Estimated by a model fitted to DFT

We ran ML-predicted HSE06 on F on C's site next to Se on Si's site in 4H-SiC [P63mc] and found that its Eb (n-type limit, EF = Ec, positive if bound) is 2.96 eV. We ran ML-estimated r²SCAN on interstitial N (N_i) diffusion in polar orthorhombic hafnium(IV) oxide (1- charge state) and found that its migration barrier is 0.93 eV. We ran surrogate HSE06 on the Li_Al–Ti_Al pair in alpha-aluminum(III) oxide [R-3c] and found that its Eb (n-type limit, EF = Ec, positive if bound) is -0.91 eV. When the Lu_Ga–V_Ga pair in gallium mononitride (GaN) is calculated with ML-estimated HSE06 (remark: shallow levels aren't counted), the (−/2−) double acceptor level above the valence band is 1.82 eV. When the Nb_Si–Na_i pair in low quartz (silicon(IV) oxide) is calculated with estimated HSE06 (remark: shallow levels aren't counted), the (0/2−) transition level above the valence band is 7.38 eV. When interstitial Bi (Bi_i) diffusion in aluminium nitride (AlN) (5+ charge state) is calculated with estimated r²SCAN, the migration barrier is 2.71 eV.